Machine-learning estimates, not calculations

Compound	Space group	System	Method	Result
α-quartz SiO₂	P3₂21	v_O–As_O	ML-HSE06	pair binding energy for (As_O–v_O)[+4] from As_O[+2] + v_O[+2] (> 0 is attractive) -1.14 eV
rutile (TiO₂)	-	Feᵢ–Nb_Ti	surrogate HSE06	pair binding energy for (Nb_Ti–Feᵢ)[+5] from Nb_Ti[+1] + Feᵢ[+3] + h⁺ (> 0 is attractive) -0.09 eV
cubic In₂O₃	-	Ga_O–Be_In	ML-estimated HSE06	pair binding energy for (Be_In–Ga_O)[+4] from Be_In[-1] + Ga_O[+5] (> 0 is attractive) 3.86 eV
3C-GaP	-	Ta_Ga–N_P	ML-HSE06	pair binding energy for (N_P–Ta_Ga)[-1] from N_P[0] + Ta_Ga[-1] (> 0 is attractive) 0.57 eV